* CaPdAl2 (Cmcm): ML-DFT-r2SCAN elastic shear modulus 38.2 GPa
* Mn4Co3CuAs4 (P2_1/c): ML-DFT-r2SCAN elastic shear modulus 55 GPa